Machine-learning estimates for real and hypothetical materials (not first-principles results).

With ML-r2SCAN+rVV10, we obtain for amorphous As47Sb12Se41 (remark: a learned potential made the glass) a Young's modulus (Y) of 18.5 GPa.
Calculations on a-Ag–Se (40 at.% Ag and 60 at.% Se) with ML-r2SCAN+rVV10 (remark: a learned potential made the glass) yield a Young's modulus (Y) of 32.8 GPa.
With ML-r2SCAN+rVV10, we obtain for a-Sb0.18Te0.51Se0.31 (remark: a learned potential made the glass) a Young's modulus (Y) of 19.3 GPa.
Calculations on a-Ge0.4P0.31Te0.29 with ML-r2SCAN+rVV10 (remark: a learned potential made the glass) yield a Young's modulus (Y) of 37.8 GPa.
Calculations on a-Mo0.49B0.11Te0.4 with ML-r2SCAN meta-GGA (remark: a learned potential made the glass; the modulus is about 15% above a fully relaxed glass's) yield a Young's modulus (Y) of 54 GPa.
With ML-r2SCAN+rVV10, we obtain for a-HfBaNbLaOxNy (Hf:Ba:Nb:La = 35:35:20:10, O:N = 67:33) (remark: a learned potential made the glass) a Young's modulus (Y) of 73 GPa.
With ML-r2SCAN+rVV10, we obtain for amorphous carbon-hydrogen (75 at.% C and 25 at.% H, 2.476 g/cc) (remark: a learned potential made the glass) a Young's modulus (Y) of 373 GPa.
With ML-r2SCAN+rVV10, we obtain for amorphous P83La17 oxynitride with 50% N (remark: a learned potential made the glass) a Young's modulus (Y) of 107 GPa.
Calculations on amorphous Ta₂O₅-HfO₂ (molar ratio 43.9:56.1) with ML-r2SCAN+rVV10 (remark: a learned potential made the glass) yield a Young's modulus (Y) of 109 GPa.
With ML-r2SCAN+rVV10, we obtain for a-Nb0.96Al0.04O2.46 (remark: a learned potential made the glass) a Young's modulus (Y) of 64 GPa.
Calculations on a-SiAlLaOxNy (Si:Al:La = 70:21:9, O:N = 36:64) with ML-r2SCAN+rVV10 (remark: a learned potential made the glass) yield a Young's modulus (Y) of 174 GPa.
With ML-r2SCAN+rVV10, we obtain for amorphous ZnO-ZrO₂ (molar ratio 62:38) (remark: a learned potential made the glass) a Young's modulus (Y) of 109 GPa.
With ML-r2SCAN+rVV10, we obtain for amorphous Lu50Nb40Ta10 oxide (remark: a learned potential made the glass) a Young's modulus (Y) of 99 GPa.
With ML-r2SCAN+rVV10, we obtain for a-Si0.47K0.35Sr0.18O1.295 (remark: a learned potential made the glass) a Young's modulus (Y) of 43.4 GPa.
With ML-r2SCAN+rVV10, we obtain for a-HfTaAlOxNy (Hf:Ta:Al = 77:16:7, O:N = 36:64) (remark: a learned potential made the glass) a Young's modulus (Y) of 168 GPa.
With ML-r2SCAN+rVV10, we obtain for a-Bi0.39C0.56N0.05 (3.221 g/cc) (remark: a learned potential made the glass) a Young's modulus (Y) of 192 GPa.
With ML-r2SCAN+rVV10, we obtain for amorphous Sn41S22Te37 (remark: a learned potential made the glass) a Young's modulus (Y) of 24.0 GPa.
Calculations on a-Si–B–C (74 at.% Si, 8 at.% B and 18 at.% C, 2.599 g/cc) with ML-r2SCAN+rVV10 (remark: a learned potential made the glass) yield a Young's modulus (Y) of 161 GPa.
With ML-r2SCAN+rVV10, we obtain for a-C-H (32 at.% H, balance C, 2.084 g/cc) (remark: a learned potential made the glass) a Young's modulus (Y) of 200 GPa.
With ML-r2SCAN+rVV10, we obtain for a-Si0.58B0.26Hf0.16O1.87 (remark: a learned potential made the glass) a Young's modulus (Y) of 57 GPa.
Calculations on amorphous Fe54B28C8Cr10 with ML-r2SCAN meta-GGA (remark: a learned potential made the glass; the modulus is about 15% above a fully relaxed glass's) yield a Young's modulus (Y) of 206 GPa.
Calculations on a-Sb0.14Te0.82Se0.04 with ML-r2SCAN+rVV10 (remark: a learned potential made the glass) yield a Young's modulus (Y) of 19.9 GPa.
Calculations on a-Ge0.38Te0.38Se0.24 with ML-r2SCAN+rVV10 (remark: a learned potential made the glass) yield a Young's modulus (Y) of 22.2 GPa.
With ML-r2SCAN+rVV10, we obtain for a-Si0.57Zr0.37Zn0.06O1.94 (remark: a learned potential made the glass) a Young's modulus (Y) of 80 GPa.
With ML-r2SCAN+rVV10, we obtain for a-MgGaOxNy (Mg:Ga = 91:9, O:N = 57:43) (remark: a learned potential made the glass) a Young's modulus (Y) of 118 GPa.
With ML-r2SCAN+rVV10, we obtain for a-W0.38Si0.31N0.07H0.24 (2.013 g/cc) (remark: a learned potential made the glass) a Young's modulus (Y) of 144 GPa.
Calculations on amorphous C73Zr27 at 2.686 g/cm³ with ML-r2SCAN+rVV10 (remark: a learned potential made the glass) yield a Young's modulus (Y) of 281 GPa.
With ML-r2SCAN+rVV10, we obtain for a-Ta0.89Y0.06Al0.05O2.39 (remark: a learned potential made the glass) a Young's modulus (Y) of 92 GPa.
With ML-r2SCAN+rVV10, we obtain for a-Si0.43Ba0.39B0.14La0.04O1.52 (remark: a learned potential made the glass) a Young's modulus (Y) of 49.9 GPa.
Calculations on amorphous Nb47Zn21Al18Sn14 oxide with ML-r2SCAN+rVV10 (remark: a learned potential made the glass) yield a Young's modulus (Y) of 95 GPa.
Calculations on a-SiAlPOxNy (Si:Al:P = 56:34:10, O:N = 59:41) with ML-r2SCAN+rVV10 (remark: a learned potential made the glass) yield a Young's modulus (Y) of 155 GPa.
With ML-r2SCAN+rVV10, we obtain for a-Ge0.24Sb0.04Te0.63Se0.09 (remark: a learned potential made the glass) a Young's modulus (Y) of 19.9 GPa.